Estimates for ideal, clean interfaces

surrogate r2SCAN+rVV10 predicts that Pm-3m BaNbO3(110) on Pmc21 ScAlN2(110) [wurtzite (10-10)] (remark: this method failed a lab check: work of separation) has a work per unit area to separate the interface into two free surfaces of 1.5 J m⁻².
surrogate r2SCAN+rVV10 predicts that Fm-3m KF(100) on I4/mmm Ca4Bi2O(001) has a work per unit area to separate the interface into two free surfaces of 0.5 J m⁻².
surrogate r2SCAN+rVV10 predicts that MgSiAs2(101) deposited on cubic CuI(110) has a work per unit area to separate the interface into two free surfaces of 0.5 J m⁻².
surrogate r2SCAN+rVV10 predicts that Fd-3m YIr2(100) on P63/mmc PtSn(10-10) has a work per unit area to separate the interface into two free surfaces of 3.1 J m⁻².
surrogate r2SCAN+rVV10 gives P6/mmm MgB2(10-11) on P4/mmm CuAu(001) a work per unit area to separate the interface into two free surfaces of 3.1 J m⁻².
surrogate r2SCAN+rVV10 predicts that NdCd(110) deposited on TiO(20-1) has a work per unit area to separate the interface into two free surfaces of 2 J m⁻².
surrogate r2SCAN+rVV10 predicts that KLaO2(10-14) deposited on c-BN(110) has a work per unit area to separate the interface into two free surfaces of 1.4 J m⁻².
surrogate r2SCAN+rVV10 gives C2/m Hf2Te(100) on Cmcm Ta3N5(001) (remark: this method failed a lab check: work of separation) a work per unit area to separate the interface into two free surfaces of 2.5 J m⁻².
surrogate r2SCAN+rVV10 predicts that ThNi2(10-11) deposited on ZrAl3(001) has a work per unit area to separate the interface into two free surfaces of 3.3 J m⁻².
surrogate r2SCAN+rVV10 predicts that I4/mmm NbPd3(101) on Pm-3m Ni3Si(110) has a work per unit area to separate the interface into two free surfaces of 5.5 J m⁻².
surrogate r2SCAN+rVV10 predicts that the interface between Ce(001) and LaInO3(001) (remark: this method failed a lab check: a work of adhesion's change between two substrates) has a reversible work per unit area to separate the interface into two free surfaces of 3 J m⁻².
surrogate r2SCAN+rVV10 predicts that 1T'-MoTe2(001) deposited on Mg2Sn(111) (remark: this method failed a lab check: work of separation) has a work per unit area to separate the interface into two free surfaces of 0.6 J m⁻².